Predictions of a model fitted to DFT for real and hypothetical materials (not first-principles results).

ML-r²SCAN gives the (0001) surface of Si6Pb2O [P-3m1] a surface energy per unit area of 0.15 J/m².
ML-r2SCAN+rVV10 predicts that the CaZn₂As₂(105) surface [I4/mmm, #139] has a surface energy per unit area of 0.62 J/m².